crystal & space group & functional & remark & highest Γ-point phonon frequency [1/cm] \\
\hline
K2Ni(GeO3)2·4H2O & P21/c & ML-r2SCAN+U+rVV10 & without LO-TO splitting & 3736 \\
Ac$_{3}$Al$_{2}$Ga$_{3}$O$_{14}$Sn & P321 & ML-r2SCANh & without LO-TO splitting & 841 \\
As$_{6}$CuGa$_{7}$Te$_{2}$ & P$\bar{4}$m2 & ML-DFT-r2SCAN & without LO-TO splitting & 270 \\
Ag$_{2}$GeHgSeTe$_{3}$ & Cm & ML-r2SCAN+rVV10 & without LO-TO splitting & 254 \\